Estimates, from a fitted model

# ML-estimated band gap E_g [eV]; ML-estimated average atomic volume [Å³]
Li2.09Zn1.06Si0.095Ge0.855Se4 2.12, 23.0
K3TmP2O8 7.46, 14.53
TiGaSe2 0.49, 20.4
Ga3.88Bi22.12S38 1.19, 24.8
Li2Cu0.03Pt0.97Cl6 1.88, 20.7
Ti0.98B0.02O2 3.26, 10.83
Cs3PrF6 8.53, 24.4
Cd0.29Mg0.71CO3 5.78, 10.00
CsAlZnS3 4.23, 26.5
Ag2CuO2 1.03, 13.79
CCl1.96Br0.04 4.64, 23.3
CdAu2S4 1.45, 21.3
Ba9Na6Mo6N20 2.03, 17.88
Li0.86Tl0.14AlSe2 3.21, 23.6
CaRu2SeO8 1.56, 12.72
Al0.4Ga0.6Sb 1.12, 28.6
Li4TeRhO6 2.39, 9.43
Na0.95Li0.05PTeO5 4.45, 13.30
BaInCuS3 2.24, 23.4
In0.9AgSn0.1O2 [R-3m] 2.99, 14.39
Zn0.9Ga0.19P0.1S0.81 2.60, 19.87
Ba2P4(TiO6)3 3.31, 13.33
Hg0.95Cd0.05Zn3S4 2.43, 21.0
TaBS4 2.03, 19.24